Estimates from a network trained on simulations for real and hypothetical materials.

crystal  symmetry  functional  bare plasma frequency ω_pl [eV]
La3HfZr2Sc3Pt6  I-4m2  ML-r2SCAN meta-GGA  2.57